## CrNb [Cmmm], Nb/Cr site exchange, charge: 0
ML-r2SCAN results
energy cost of swapping two nearby atoms: 0.36 eV

## Pmn21 WTe2(001) on F-43m ErNiSb(110)
ML-r²SCAN+rVV10 with HSE06 band edges results
remark: this method failed a lab check; 4f levels left out
Schottky barrier to the conduction band: 0.29 eV